Approximate values from a learned model for possibly hypothetical materials (not simulated directly):

Crystal & Space group & Functional & Imaginary part of the interband dielectric function at 0.5 eV \\
\hline
Ca3ZrGa3Co2Ir & P4/mmm & ML-r2SCAN meta-GGA & 34.0 \\
La$_3$BiAsTe & P2$_1$/m, #11 & ML-r2SCAN+rVV10 & 8.8 \\
Y$_2$AlSiP & P2$_1$/m, #11 & ML-r2SCAN meta-GGA & 24.2 \\
Ca$_6$Cu$_{22}$Cd & Fm-3m, #225 & ML-r2SCAN meta-GGA & 133 \\
CaY$_2$Hf$_3$Fe$_6$C$_6$ & C2, #5 & ML-r2SCAN meta-GGA & 40.8 \\
Ba2RhCuZn4 & Amm2 & ML-r2SCAN meta-GGA & 64 \\
TaCuAu & P-6m2, #187 & ML-r2SCAN meta-GGA & 12.0 \\
MnRh$_6$Cu & P4/mmm, #123 & ML-r2SCAN meta-GGA & 190 \\
La4IrCu & P21/m & ML-r2SCAN meta-GGA & 89 \\
Ni$_2$RhZn$_6$ & P-3m1, #164 & ML-r2SCAN meta-GGA & 72 \\
hexagonal Ca2ZnGeSi2 & P63/mmc & ML-r2SCAN meta-GGA & 13.2 \\
YPd15As4 & P4/mmm & ML-r2SCAN meta-GGA & 64 \\
BaIn11Ga & C2/m & ML-r2SCAN meta-GGA & 183 \\
Ti2PtN & Cmcm & ML-r2SCAN meta-GGA & 54 \\
Ti4W2Zn3P3 & C2/c & ML-r2SCAN meta-GGA & 62 \\
Mn$_2$SnAs & Cmcm, #63 & ML-r2SCAN meta-GGA & 49 \\